a-Si22.1Al7.5La6O64.4; ML-r²SCAN (remark: a learned potential made the glass); per-atom formation energy -3.1 eV atom⁻¹
hexagonal TiN in P-6m2, #187, N–Ti exchange defect, charge: 0; ML-r²SCAN; defect formation energy E_form of a closely spaced antisite pair 13.9 eV
CuMg2Se6 in Pbca; ML-r²SCAN; electrical resistivity at 300 K 86 μΩ-cm
orthorhombic Ti3Pd2 in Cmmm, #65; ML-r²SCAN; predicted band-gap energy 0.0 eV
tetragonal Y2Pt4FeSi3(112) surface in P-4m2, #115; ML-r²SCAN; work function φ 4.2 eV
ruthenium diselenide (RuSe$_2$) in P6$_3$/mmc, dysprosium incorporated on the ruthenium sublattice; ML-HSE06 (remark: further charges may be stable; 4f levels left out); (0/-) acceptor level above the valence band 0.4 eV
interface of In0.25Ga0.75As0.1875P0.8125 with Al0.625Ga0.375As0.625P0.375, (001) orientation, at the in-plane lattice constant of Si0.375Ge0.625; ML-HSE06 + SOC (remark: this method failed a lab check); valence band discontinuity ΔEv (positive if higher in In0.25Ga0.75As0.1875P0.8125) 0.2 eV
Na3PO4 in Pmn21, N on O's site; ML-HSE06 (remark: further charges may be stable); (+/0) donor level above the valence band 1.0 eV
orthorhombic SmRu2Ge2 in Pnma, #62; ML-r²SCAN; shear modulus μ 58 GPa
NiTe2 contact to ML PbI2; ML-r2SCAN+rVV10; unrelaxed work of separation W_sep 0.2 J m-2
B(10-11) [R-3m]/GaN(11-20) [P6_3mc] interface; ML-r2SCAN+rVV10 (remark: this method failed a lab check); work of separation 3.2 J m-2
Sr6N3Cl2F in P-3m1; ML-HSE06; predicted band-gap energy 2.8 eV
rhombohedral Ca4Sc3In in R-3m, #166; ML-LDA; shear modulus μ 19 GPa
trigonal Sr2H3Cl(10-11) surface in P-3m1, #164; ML-r2SCAN+D4; ionisation energy 4.1 eV
monoclinic InSbS in C2/m, #12, In vacancy migration, ion charge: 2, path: the easiest; ML-r2SCAN+rVV10 on a learned potential's paths; migration barrier Em 0.8 eV
a-Hf–Sc–O–N (31 at.% Hf, 7.8 at.% Sc, 36.1 at.% O and 25.1 at.% N); ML-r²SCAN (remark: a learned potential made the glass); dielectric constant κ (static) 24